Learned estimates of DFT results for known or invented materials:

With ML-r²SCAN, we obtain for La2Ho2Si2C (No. 139) an E_form of -0.73 eV/atom.